Estimates, from a fitted model

# ML-estimated lattice parameter [Angstrom]; ML-estimated hardness H [GPa]; ML-estimated melting point [K]; ML-estimated volume modulus [gigapascals]; ML-estimated θ_D [K]
CeCoGa5 (P4/mmm, #123), 4.284, 4.51, 1300, 100, 343
CsNi6 (Pm-3m, #221), 4.431, 2.91, 1400, 100, 299
Na2SnAu (P63/mmc), 6.66, 1.54, 860, 32, 191
Fe7Sn3Yb3 (P6_3/m, #176), 7.03, 4.24, 1400, 80, 257
AgAlCr4Se8 (F-43m, #216), 10.45, 3.78, 1400, 76, 241
HoCo4Al (P6/mmm), 5.070, 5.5, 1600, 140, 365
LiCuS2 (P4/mmm), 3.877, 1.49, 890, 51, 312
LaAl0.8Si2.2Ru (I4mm, #107), 4.515, 6.8, 1800, 110, 387
AuRu3 (Pm-3n, #223), 3.594, 3.92, 1900, 260, 371
Ti0.954V0.027Cr1.911Fe0.108 (Fd-3m), 7.38, 8.4, 1800, 190, 507
CsSn0.6Ge0.4Br3 (R3m, #160), 8.22, 0.78, 730, 16, 137
BeF6Ir (R-3, #148), 5.194, 4.37, 690, 20, 258
HoKO2 (R-3m, #166), 3.450, 4.08, 2200, 90, 400
Ba0.64Pb0.36S (Fm-3m), 6.98, 1.66, 1600, 42, 204
As2BFeLiO11 (P6_122, #178), 7.74, 4.57, 840, 44, 396
Ba2Cu2Rh(SO)2 (I4/mmm), 3.994, 3.40, 1500, 74, 250